Predictions of a model fitted to DFT for known or invented materials.

ML-GW (G0W0@r²SCAN) run on B2C3N3O14Sn4V4 (space group #9) finished: predicted bandgap = 1.85 eV
ML-r²SCAN+rVV10 with HSE06 band edges run on InSb(100) contacted by Cr(111) (remark: this method failed a lab check) finished: n-type Schottky barrier = -0.11 eV